According to an ML model of a dielectric-dependent hybrid + spin-orbit coupling, the LaAl0.25Y0.75O3–K0.5Na0.5NbO3 heterointerface, pseudomorphic on SrSnO3(001) (remark: this method failed a lab check) has a hole barrier from the first layer into the second of -0.2 eV.
According to an ML model of a dielectric-dependent hybrid + spin-orbit coupling, the β-(Al0.375Ga0.625)2O3–β-(In0.125Ga0.875)2O3 heterointerface, pseudomorphic on β-AlIn0.5Ga0.5O3(001) (remark: this method failed a lab check) has a hole barrier from the first layer into the second of 0.0 eV.
According to an ML model of a dielectric-dependent hybrid + spin-orbit coupling, the KSbO3–KNb0.75Sb0.25O3 heterointerface, pseudomorphic on KNbO3(001) (remark: this method failed a lab check) has a hole barrier from the first layer into the second of 0.0 eV.
At the ML model of a dielectric-dependent hybrid + spin-orbit coupling level, β-AlGaO3/β-Al0.75In0.5Ga0.75O3 on β-Al1.5Ga0.5O3(−201) (remark: this method failed a lab check) shows a hole barrier from the first layer into the second of -0.6 eV.
According to an ML model of a dielectric-dependent hybrid + spin-orbit coupling, the Ba0.5Pb0.5ZrO3–CaZrO3 heterointerface, pseudomorphic on PbHfO3(001) (remark: this method failed a lab check) has a hole barrier from the first layer into the second of 0.9 eV.
According to an ML model of a dielectric-dependent hybrid + spin-orbit coupling, La0.5Bi0.5Lu0.5Y0.5O3/BaZrO3 on PbZrO3(001) (remark: this method failed a lab check) has a hole barrier from the first layer into the second of 1.1 eV.
According to an ML model of a dielectric-dependent hybrid + spin-orbit coupling, the SrZr0.5Sn0.5O3–BiAlO3 heterointerface, pseudomorphic on Na0.5Ag0.5TaO3(001) (remark: this method failed a lab check) has a hole barrier from the first layer into the second of -1.2 eV.
According to an ML model of a dielectric-dependent hybrid + spin-orbit coupling, the SrSn0.5Ti0.5O3–KTaO3 heterointerface, pseudomorphic on Ba0.5Pb0.5TiO3(001) (remark: this method failed a lab check) has a hole barrier from the first layer into the second of -0.1 eV.
At the ML model of a dielectric-dependent hybrid + spin-orbit coupling level, the β-Al0.25In0.25Ga1.5O3–β-(Al0.25Ga0.75)2O3 heterointerface, pseudomorphic on β-Al1.25In0.25Ga0.5O3(−201) (remark: this method failed a lab check) shows a hole barrier from the first layer into the second of 0.2 eV.
At the ML model of a dielectric-dependent hybrid + spin-orbit coupling level, the LaYO3–PbZrO3 heterointerface, pseudomorphic on AgTaO3(001) (remark: this method failed a lab check) shows a hole barrier from the first layer into the second of -0.7 eV.
According to an ML model of a dielectric-dependent hybrid + spin-orbit coupling, the La0.5Bi0.5ScO3–K0.5Na0.5SbO3 heterointerface, pseudomorphic on BaTiO3(001) (remark: this method failed a lab check) has a hole barrier from the first layer into the second of 1.4 eV.
At the ML model of a dielectric-dependent hybrid + spin-orbit coupling level, the K0.5Na0.5Nb0.5Sb0.5O3–KTa0.25Nb0.75O3 heterointerface, pseudomorphic on BaSnO3(001) (remark: this method failed a lab check) shows a hole barrier from the first layer into the second of -0.3 eV.
At the ML model of a dielectric-dependent hybrid + spin-orbit coupling level, the β-AlGaO3–β-AlIn0.25Ga0.75O3 heterointerface, pseudomorphic on β-Al1.25Ga0.75O3(001) (remark: this method failed a lab check) shows a hole barrier from the first layer into the second of -0.1 eV.
According to an ML model of a dielectric-dependent hybrid + spin-orbit coupling, the BaHf0.75Ti0.25O3–BaSnO3 heterointerface, pseudomorphic on PbZrO3(001) (remark: this method failed a lab check) has a hole barrier from the first layer into the second of 0.3 eV.
According to an ML model of a dielectric-dependent hybrid + spin-orbit coupling, the PbHf0.5Ge0.5O3–AgNbO3 heterointerface, pseudomorphic on KTa0.5Sb0.5O3(001) (remark: this method failed a lab check) has a hole barrier from the first layer into the second of 0.0 eV.
At the ML model of a dielectric-dependent hybrid + spin-orbit coupling level, β-Al0.75In0.25GaO3/β-AlGaO3 on β-Al0.75Ga1.25O3(−201) (remark: this method failed a lab check) shows a hole barrier from the first layer into the second of 0.3 eV.
At the ML model of a dielectric-dependent hybrid + spin-orbit coupling level, KTa0.25Sb0.75O3/Ba0.5Pb0.5TiO3 on BaSn0.25Ti0.75O3(001) (remark: this method failed a lab check) shows a hole barrier from the first layer into the second of -1.3 eV.
At the ML model of a dielectric-dependent hybrid + spin-orbit coupling level, the β-Al0.5In0.5GaO3–β-(Al0.125Ga0.875)2O3 heterointerface, pseudomorphic on β-In0.25Ga1.75O3(001) (remark: this method failed a lab check) shows a hole barrier from the first layer into the second of 0.1 eV.
At the ML model of a dielectric-dependent hybrid + spin-orbit coupling level, the β-Al0.5In0.25Ga1.25O3–β-AlIn0.5Ga0.5O3 heterointerface, pseudomorphic on β-Ga2O3(−201) (remark: this method failed a lab check) shows a hole barrier from the first layer into the second of -0.1 eV.
At the ML model of a dielectric-dependent hybrid + spin-orbit coupling level, SrHfO3/Ba0.5Ca0.5Zr0.25Hf0.75O3 on SrSnO3(001) (remark: this method failed a lab check) shows a hole barrier from the first layer into the second of 0.0 eV.
According to an ML model of a dielectric-dependent hybrid + spin-orbit coupling, the β-Al0.75In0.25GaO3–β-(Al0.75Ga0.25)2O3 heterointerface, pseudomorphic on β-In0.5Ga1.5O3(−201) (remark: this method failed a lab check) has a hole barrier from the first layer into the second of 0.3 eV.
At the ML model of a dielectric-dependent hybrid + spin-orbit coupling level, the LaGa0.5Sc0.5O3–Ba0.5Sr0.5TiO3 heterointerface, pseudomorphic on BiLuO3(001) (remark: this method failed a lab check) shows a hole barrier from the first layer into the second of -0.4 eV.
According to an ML model of a dielectric-dependent hybrid + spin-orbit coupling, the PbSnO3–Ca0.5Pb0.5ZrO3 heterointerface, pseudomorphic on PbSnO3(001) (remark: this method failed a lab check) has a hole barrier from the first layer into the second of -0.4 eV.
According to an ML model of a dielectric-dependent hybrid + spin-orbit coupling, PbZr0.25Sn0.75O3/BaSnO3 on Ba0.5Pb0.5SnO3(001) (remark: this method failed a lab check) has a hole barrier from the first layer into the second of 1.0 eV.